Crystal, Symmetry, Functional, Plasma frequency [eV]
Rb2Sc2Sb2S, I4/mmm, ML-r²SCAN+rVV10, 1.23